Estimates, from a fitted model

ML-estimated band gap E_g [electron-volts]:
Li$_{3}$Zn$_{2}$In$_{3}$Se$_{8}$ 2.51
PbPO$_{2}$I 3.02
Ti$_{0.9296}$V$_{0.0094}$P$_{0.089}$O$_{1.972}$ 3.19
SrMgBaWO$_{6}$ 3.52
Zr$_{0.88}$Ti$_{0.12}$S$_{2}$ 1.47
Tl$_{3}$AuI$_{6}$ 1.31
Gd$_{2}$O$_{2}$CN$_{1.7}$Cl$_{0.3}$ (No. 164) 4.31
BaCu$_{2}$GeTe$_{4}$ 0.85
RbErZnSe3 2.54
Na$_{0.1}$K$_{0.9}$AsSe$_{2}$ 1.89
KEuCl3 3.09
Zn$_{0.825}$Mg$_{0.275}$Ga$_{1.8}$Ge$_{0.1}$O$_{4}$ (No. 227) 4.71
CeRuS$_{4}$ 0.95
Ni$_{2}$YInTe$_{5}$ 0.39
K$_{6}$HgSe$_{4}$ 2.12
SrCo$_{2}$O$_{4}$ 1.36
Er$_{1.7}$Lu$_{0.3}$Ti$_{2}$Se$_{2}$O$_{5}$ 1.14
Sm$_{2}$LaCoO$_{6}$ (No. 14) 1.82
SmYZn2Se5 1.81
Cs2KYBr6 5.38
PbSe3 0.91
K$_{0.1}$Na$_{1.9}$Se 2.26
EuPSe$_{1.6}$O$_{2.4}$ 2.11
KCd4Ga5S12 2.94